# Surrogate-model predictions for possibly hypothetical materials

ML-r²SCAN+rVV10 predicts that triclinic Se₁₆H₁₃IO₄ in P1̄ has an energy separation between the two highest valence bands of 0.036 eV.
ML-r²SCAN+rVV10 gives monoclinic Rb₂Li₂As₂S₆ in C2/m an energy separation between the two highest valence bands of 0.171 eV.
ML-r2SCAN gives Br2CdGeSeS3 in Cm an energy separation between the two highest valence bands of 0.173 eV.
ML-r²SCAN+rVV10 gives cubic Cs₂NaAlCl₆ in Fm3̄m an energy separation between the two highest valence bands of 0.000 eV.